These calculated values have been blurred a little, so none is exact.

Property: partition energy (inside In0.5Ga0.5As less inside InP); system: O substituting for As or P at the In0.5Ga0.5As/InP(001) interface (1.43×10¹⁴ per cm²); approximate hybrid DFT (HSE06) value: 0.23 eV.
For diffusion of interstitial Sn in β-Si3N4 (q=+2), the approximate hybrid DFT (HSE06) migration barrier (along [0 0 1]) is 0.07 eV.
We report the approximate DFT (r2SCAN) lowest energy found relative to the nearest pair (charge -1, 5.45 Å apart) for Ga on Si's site next to Sn on Si's site in diamond cubic Si (Fd-3m) as 0.02 eV.
In this work, the electron barrier from the first layer into the second for ZnS0.1875Se0.6875Te0.125/zinc selenide, pseudomorphic on GaAs(001) at the approximate HSE06 + SOC level is about 0.14 eV.
The value we adopt for the approximate HSE06 + SOC shift of the electron barrier of Ga for Ge in plane 5 (site 3, with 1 Ge and 3 Si as neighbours) at a contact of amorphous Ti0.33(Si,Ge)0.67 on Si0.5Ge0.5, sample 4 is 1.06 eV.
The approximate hybrid DFT (HSE06) functional places the binding energy (positive if they attract) (between neutral defects) for C on Ga's site next to Mg on Ga's site in wurtzite GaN (P63mc) at about 3.37 eV.
For a complex of antisite Ga on the Sb sublattice and a Te atom occupying a Sb lattice site in GaSb, the lowest energy found relative to the nearest pair (charge -1, 6.13 Å apart) expected from approximate DFT (r2SCAN) is about 0.0 eV.
Q: What is the approximate hybrid DFT (HSE06) binding energy (positive if they attract) (between neutral defects) for Be on B's site next to Be on B's site in cubic BAs (F-43m)? A: about 0.21 eV.
Estimated transition level above valence band (+6/0) for a complex of a N atom occupying an O lattice site and H in an interstitial position in anatase (TiO2) (remark: N_O–H_i(+6) may not be converged) (approximate hybrid DFT (HSE06)): 2.67 eV.
According to approximate r²SCAN+rVV10 with HSE06 band edges, the electron barrier from the lower sheet into the upper for monolayer antimonene stacked on monolayer molybdenum disulfide equals about 1.00 eV.
The valence offset (film less substrate) that approximate r²SCAN+rVV10 with HSE06 band edges assigns to a tetragonal Ba3In2O6(001)/hexagonal gallium(II) sulfide (0001) heterostructure is 0.5 eV.
Result for substitutional Ga on Ge or Si sites at the Si0.75Ge0.25/Si(001) interface (1.69×10¹⁴ per cm²) (remark: the alloy is an ordered stand-in), approximate hybrid DFT (HSE06) level, segregation energy (from the interior of Si0.75Ge0.25): 0.03 eV.
As for a complex of a Nb atom occupying a Hf lattice site and N in an interstitial position in monoclinic HfO2 (P2_1/c) (remark: Nb_Hf–N_i can rearrange into a lower defect; N_i can rearrange into a lower defect), the binding energy (positive if they attract) (Nb_Hf(+1) + N_i(-1) → Nb_Hf–N_i(0)) with approximate PBE0 comes out at about 0.49 eV.
Evaluating the shift of the electron barrier for substitutional P on Si site 11 (8 Ti and 1 Si neighbors) in the film of the amorphous Ti0.50Si0.50/Si contact (sample 14) with approximate HSE06 + SOC gives about 0.14 eV.
Checked the approximate DFT (r2SCAN) unrelaxed work of separation for copper in contact with a-ZrO2 (remark: a learned potential made the glass) and got about 1.4 J/m².
The approximate DFT (r2SCAN) result for the shift of the band offsets (Ge less Si0.25Ge0.75) of Pb in place of Ge or Si at the interface of Ge on Si0.25Ge0.75(001) (1.59×10¹⁴ per cm²) (remark: the alloy is an ordered stand-in) is 0.00 eV.
